# Output of a DFT surrogate for real and hypothetical materials (not first-principles results)

Within ML-DFT (r2SCAN), Bi and Ni on each other's sites in NiBi (Pm-3m) (charge: 0) is found to have an energy to exchange two nearby atoms of 2.60 eV. Within ML-DFT (r2SCAN), Li and Si on each other's sites in LiYSi (P6_3/mmc) (charge: 0) is found to have an energy to exchange two nearby atoms of 2.14 eV. Se and Ge on each other's sites in Ge4Se5 (I4/m) (charge: 0) was studied in ML-r2SCAN+rVV10, where its energy to exchange two nearby atoms equals 1.44 eV. Sc and Si on each other's sites in Sc6SiN4 (I4/mmm) (charge: 0) was studied in ML-DFT (r2SCAN), where its energy to exchange two nearby atoms equals 5.03 eV. Within ML-DFT (r2SCAN), Co and Si on each other's sites in CoSi (P2_13) (charge: 0) is found to have an energy to exchange two nearby atoms of 3.67 eV. Tl and Sc on each other's sites in ScZr2TlC2S2 (R3m) (charge: 0) was studied in ML-DFT (r2SCAN), where its energy to exchange two nearby atoms equals 3.17 eV. Within ML-DFT (r2SCAN), Al and Lu on each other's sites in LuAl3 (Pm-3m) (charge: 0) is found to have an energy to exchange two nearby atoms of 3.38 eV. Pt and Al on each other's sites in SrAlPt3 (Cmcm) (charge: 0) was studied in ML-DFT (r2SCAN), where its energy to exchange two nearby atoms equals 1.98 eV. Within ML-DFT (r2SCAN), Ni and Cr on each other's sites in NiCr2S4 (C2/m) (charge: 0) is found to have an energy to exchange two nearby atoms of 0.47 eV. Fe and Si on each other's sites in TiFeCoSi (P4/mmm) (charge: 0) was studied in ML-DFT (r2SCAN), where its energy to exchange two nearby atoms equals 1.73 eV. Within ML-r2SCAN+U, Cd and Ti on each other's sites in CdTi4O8 (P-1) (charge: 0) is found to have an energy to exchange two nearby atoms of 1.22 eV. Ca and Si on each other's sites in Ba6Ca3Hf2Si4O21 (P-4b2) (charge: 0) was studied in ML-DFT (r2SCAN), where its energy to exchange two nearby atoms equals 4.41 eV. Within ML-r2SCAN+U, Ga and Mg on each other's sites in Mg2GaC4 (I4/mmm) (charge: 0) is found to have an energy to exchange two nearby atoms of 1.33 eV. Hf and Zn on each other's sites in Zn2HfO4 (P4_122) (charge: 0) was studied in ML-DFT (r2SCAN), where its energy to exchange two nearby atoms equals 0.57 eV. Sc and Ta on each other's sites in Ra2ScTaO6 (Fm-3m) (charge: 0) was studied in ML-DFT (r2SCAN), where its energy to exchange two nearby atoms equals 1.10 eV. Within ML-DFT (r2SCAN), Sr and Cu on each other's sites in SrCu2O3 (Pmmn) (charge: 0) is found to have an energy to exchange two nearby atoms of 2.25 eV.